Task: estimate the ML-r²SCAN+rVV10 result for Sc6TlFeSb3 (space group #146).
Answer: minimum plasma energy ħω_p 1.19 eV

Task: estimate the ML-r2SCAN result for Zn2AgP4Ir2 (space group #51).
Answer: minimum plasma energy ħω_p 2.10 eV

Task: estimate the ML-r²SCAN+rVV10 result for Sr5Ti3Ir (space group #65).
Answer: minimum plasma energy ħω_p 1.09 eV

Task: estimate the ML-r²SCAN+rVV10 result for Y2RuGa (space group #141).
Answer: minimum plasma energy ħω_p 3.48 eV

Task: estimate the ML-r2SCAN result for AgTaFe (space group #129).
Answer: minimum plasma energy ħω_p 2.44 eV

Q: What does ML-r2SCAN give for LaRu2SiF (space group #107)?
A: The minimum plasma energy ħω_p is 1.96 eV.

Task: estimate the ML-r2SCAN result for Ni2ZnAg (space group #123).
Answer: minimum plasma energy ħω_p 5.29 eV

Task: estimate the ML-r2SCAN result for Hf2In4Ga (space group #83).
Answer: minimum plasma energy ħω_p 3.60 eV

Task: estimate the ML-r2SCAN result for Ca2AgPd3 (space group #8).
Answer: minimum plasma energy ħω_p 3.67 eV

Q: What does ML-r2SCAN give for NbMg2Ga (space group P4/mmm)?
A: The minimum plasma energy ħω_p is 3.60 eV.

Task: estimate the ML-r2SCAN result for SrZrNi2Zn2 (space group P-3m1).
Answer: minimum plasma energy ħω_p 2.07 eV

Q: What does ML-r2SCAN give for ScPd2Zn3 (space group #191)?
A: The minimum plasma energy ħω_p is 5.12 eV.